Surrogate-model predictions

{"compound": "C2/m Ni3Sn4 (100)/Im-3m Ta (100) interface", "method": "estimated r2SCAN+rVV10", "work of separation [J/m²]": 4.1}
{"compound": "P6_3/mmc AlTi4N3 (0001)/C2/m Ga4GeO8 (001) interface", "method": "estimated r2SCAN+rVV10", "remark": "this method failed a lab check: work of separation", "work of separation [J/m²]": 4.2}
{"compound": "Fm-3m NaBr (110)/Pnma LaLuO3 (100) interface", "method": "estimated r2SCAN+rVV10", "work of separation [J/m²]": 0.9}
{"compound": "R-3m Y2C (0001)/I4/m Nb5Se4 (110) interface", "method": "estimated r2SCAN+rVV10", "work of separation [J/m²]": 1.9}